| Compound | Symmetry | Theory | Estimated band gap Eg [eV] |
|---|---|---|---|
| Cd₅Zn(SeH)Se₅Cl | P1̄, triclinic | ML-DFT-HSE06 | 2.0 |
| GeSe (germanium(II) selenide) | Pnma, orthorhombic | ML-HSE06+D3 | 1.3 |
| KAsWO6 | Ima2 | ML-DFT-HSE06 | 4.2 |
| K2Li4Zr2CoO9 | P-43m | ML-DFT-HSE06 | 3.3 |
| Ba₂Al₂Te₅ | C2/c, monoclinic | ML-DFT-HSE06 | 2.6 |
| Cs₂FrPS₄ | P1̄, triclinic | ML-DFT-HSE06 | 3.8 |
| Cu₃SnGe₂F₁₈ | P1, triclinic | ML-DFT-HSE06 | 4.8 |
| Ba₄CaZnSi₈B₄O₂₈ | Fmm2, orthorhombic | ML-PBE0 | 7.4 |
| Al₆Tl₃InGa₂S₁₅ | P2₁, monoclinic | ML-DFT-HSE06 | 3.5 |
| Sr₄InRh₃O₁₃ | P2/m, monoclinic | ML-DFT-HSE06 | 0.1 |
| BiNb3O9 | P21/m | ML-DFT-HSE06 | 3.7 |
| MgAg₂SbSe₂S₂ | Fmm2, orthorhombic | ML-DFT-HSE06 | 0.0 |
| SrCd₂As₂ | P3̄m1, trigonal | ML-DFT-HSE06 | 1.0 |
| ScSbO3 | C2/c | ML-DD-RSH-CAM with spin-orbit coupling | 4.8 |
| Sc2GaAs | Cmcm | ML-DFT-HSE06 | 0.0 |
| Fr₂Na₁₂CaAt₂Br₁₄ | I4/mmm, tetragonal | ML-DFT-HSE06 | 4.1 |
| Li6ScCrF12 | P1 | ML-DFT-HSE06 | 6.0 |
| AmIn₂I₆ | R3, rhombohedral | ML-DFT-HSE06 | 1.1 |
| CuScHfPo₄ | Imma, orthorhombic | ML-DFT-HSE06 | 0.0 |
| ordered Mg₀.₅Cd₀.₅Se | R3m, rhombohedral | ML-HSEsol | 2.3 |
| Gd₂Cu(WO₄)₂(TeO₃)₂ | P1̄, triclinic | ML-DFT-HSE06 | 3.8 |
| K2CoF5·H2O | C2/c | ML-DFT-HSE06 | 4.2 |
| NaCo3Ag2Pd3O12 | P-1 | ML-GW (G₀W₀@HSE06) | 1.7 |
| Ac2O(SeN2)2 | C2/c | ML-DFT-HSE06 | 2.8 |